Surrogate-model predictions

{"formula": "α-Al2O3", "case": "Te-on-O substitution with N occupying one O site as its nearest neighbour", "xc": "ML-HSE06", "charge-conserving binding energy for N_O(0) + Te_O(+2) → N_O–Te_O(+2) [eV]": 1.85}
{"formula": "4H-SiC", "case": "nearest-neighbour configuration of one Bi atom in place of a host Si atom and the Mg-on-Si substitution", "xc": "ML-predicted HSE06", "binding energy (positive if they attract) (Bi_Si(+1) + Mg_Si(-1) → Bi_Si–Mg_Si(0)) [eV]": 0.61}
{"formula": "GeO2", "sg": "P42/mnm", "case": "interstitial Pt diffusion, rutile, charge 0", "xc": "ML-HSE06", "long-range migration barrier [eV]": 0.82}
{"formula": "rutile TiO2", "case": "Mg on Ti's site next to Ta on Ti's site", "xc": "estimated HSE06", "energy lowering upon pairing, Mg_Ti(0) + Ta_Ti(+1) → Mg_Ti–Ta_Ti(+1) [eV]": 0.14}
{"formula": "α-quartz SiO2", "sg": "P3221", "case": "nearest-neighbor pair of a C_i interstitial and a Cu_Si substitution", "xc": "ML-estimated HSE06", "remark": "shallow levels aren't counted", "ε(+2/+1) − E_V [eV]": 0.03}
{"formula": "wurtzite GaN", "sg": "P63mc", "case": "Nb_Ga substitution paired with an extra, interstitial gallium atom", "xc": "ML-estimated HSE06", "remark": "shallow levels aren't counted", "E_C − ε(+1/0) [eV]": 0.17}
{"formula": "monoclinic HfO2", "case": "Nb on Hf's site next to interstitial Co", "xc": "ML-predicted HSE06", "pair binding energy (Nb_Hf(-1) + Co_i(-1) + e⁻ → Nb_Hf–Co_i(-3)) [eV]": 0.26}
{"formula": "cubic BN", "case": "Cl occupying one N site and the N vacancy on neighbouring sites", "xc": "ML-estimated HSE06", "binding energy for E_F pinned at mid-gap [eV]": -0.3}
{"formula": "ZrO2", "sg": "P42/nmc", "case": "mobile interstitial Te, q = -2, tetragonal", "xc": "estimated HSE06", "long-range migration barrier [eV]": 1.28}
{"formula": "monoclinic Ga2O3", "case": "nearest-neighbour pair of the F_O substitutional defect and one Si atom in place of a host O atom", "xc": "ML-estimated HSE06", "binding energy (positive if they attract) (Fermi level at mid-gap) [eV]": -0.51}
{"formula": "wurtzite AlN", "case": "As on N's site next to Y on Al's site", "xc": "surrogate HSE06", "association energy for As_N(+1) + Y_Al(0) → As_N–Y_Al(+1) [eV]": 0.15}
{"formula": "2H-WS2", "case": "complex of sodium on the tungsten site and a H_i interstitial", "xc": "ML-predicted HSE06", "neutral binding energy [eV]": 2.55}
{"formula": "tetragonal rutile SnO2", "case": "complex of Ba on the Sn site and a Ge atom occupying a Sn site", "xc": "ML-estimated HSE06", "remark": "shallow levels aren't counted", "transition level below conduction band (+2/+1) [eV]": 2.7}
{"formula": "zinc-blende GaAs", "case": "one Mg atom in place of a host Ga atom directly beside Cr at an interstitial site", "xc": "ML-predicted HSE06", "binding energy of the complex formed via Mg_Ga(-1) + Cr_i(+1) → Mg_Ga–Cr_i(0) [eV]": 0.54}
{"formula": "elemental silicon (Si)", "case": "pair made of interstitial vanadium and interstitial fluorine", "xc": "estimated DFT-HSE06", "remark": "shallow levels aren't counted", "transition level below conduction band (+2/+1) [eV]": 1.09}
{"formula": "β-Si3N4", "sg": "P63/m", "case": "nearest-neighbor pair of a lithium interstitial and germanium at a silicon site", "xc": "ML-predicted HSE06", "remark": "shallow levels aren't counted", "-1/-3 level relative to the VBM [eV]": 5.68}